Estimated by a model fitted to DFT

- I41md NbAs(101) on P42/nmc HfO2(101): estimated r2SCAN+rVV10 (remark: this method failed a lab check: work of separation) work of separation (WoS) 1.53 J/m^2
- Sr4As2O (001) on top of SrMoO4 (101): estimated r2SCAN+rVV10 work of separation (WoS) 0.9 J/m^2
- LaZn5 (11-21) on top of Be (0001): estimated r2SCAN+rVV10 work of separation (WoS) 2.33 J/m^2
- GdSb (100) on top of HfSiO4 (101): estimated r2SCAN+rVV10 (remark: this method failed a lab check: work of separation) work of separation (WoS) 1.51 J/m^2